Estimated by a model fitted to DFT

crystal, method, remark, work of separation [J m-2]
AlInAs2(100) [zincblende (110)]/Th2N2Te(103) stack, surrogate r2SCAN+rVV10, -, 0.91
Ir(111)/TaGe2(10-11) stack, surrogate r2SCAN+rVV10, -, 4.1
P4/mmm BaNb4O6(100) on Fd-3m ZnGa2O4(100), surrogate r2SCAN+rVV10, this method failed a lab check: work of separation, 2.98
I4/mmm Hf3Te2(001) on Cmcm InPO4(011), surrogate r2SCAN+rVV10, this method failed a lab check: work of separation, 0.43
ZrB12(100)/ZrC(100) stack, surrogate r2SCAN+rVV10, -, 3.06
V3B4(001)/hexagonal GaN(10-10) stack, surrogate r2SCAN+rVV10, this method failed a lab check: work of separation, 2.74
I4/mmm Hf3Te2(001) on Fm-3m NiSi2(111), surrogate r2SCAN+rVV10, -, 0.45
HfSi(210)/Cd2GeAs4(001) stack, surrogate r2SCAN+rVV10, this method failed a lab check: work of separation, 1.29
Ga(010) on Ni2Si(101) (Co2Si structure), surrogate r2SCAN+rVV10, "this method has passed no lab check, and failed one on pairs that react", 2.66
Nb(110)/Ti6O(10-10) stack, surrogate r2SCAN+rVV10, -, 4.08
Ti2InN(0001)/PbBr2(100) stack, surrogate r2SCAN+rVV10, this method failed a lab check: work of separation, 2.02
FeNi3(111)/c-BN(100) stack, surrogate r2SCAN+rVV10, this method failed a lab check: work of separation, 2.8
P-3m1 La2O2S(01-11) on R-3m LaCuO2(01-12), surrogate r2SCAN+rVV10, -, 0.97
PdTe(0001)/Bi2Te2S(0001) stack, surrogate r2SCAN+rVV10, this method failed a lab check: work of separation, 0.84
Fm-3m Rh(111) on Fm-3m RbI(110), surrogate r2SCAN+rVV10, this method failed a lab check: work of separation, 0.64
Fm-3m Cu(110) on Fm-3m BaF2(110), surrogate r2SCAN+rVV10, this method failed a lab check: work of separation, 0.55